Values estimated by a neural network for possibly hypothetical materials (not calculations)

Crystal  Symmetry  Method  Result
Mo2CoRh5  Amm2  ML-r2SCAN  ε2 at 0.75 eV excluding the intraband (Drude) term 65
Ca6AgIrRh4O18  P63mc  ML-r2SCAN  ε″(633 nm) 3.0
potassium vanadium trioxide  P-1  ML-r2SCAN  ρ_calc 2.79 g cm⁻³
PrCu2O4  I41/a  ML-r2SCAN  ω_max 636 cm^-1